Machine-learning estimates, not calculations

| formula | space group | case | theory | pairing energy for neutral pair from neutral constituents (> 0 is attractive) [eV] |
|---|---|---|---|---|
| rutile SnO2 | P42/mnm | Cl on O's site next to Nb on Sn's site | ML-predicted HSE06 | -0.37 |